Estimates for ideal, clean interfaces

Crystal	Functional	Separation work [J/m²]
Fm-3m TaN(100) on I4/m Zr5Te4(110)	surrogate r²SCAN+rVV10	1.34
film of Rb₂HgO₂(001) on LiCoO₂(10-14)	surrogate r²SCAN+rVV10	0.33
film of hexagonal Si₃N₄(10-10) on PbS(111)	surrogate r²SCAN+rVV10	2.18
film of Li₃TaO₄(001) on cubic HfO₂(111)	surrogate r²SCAN+rVV10	1.39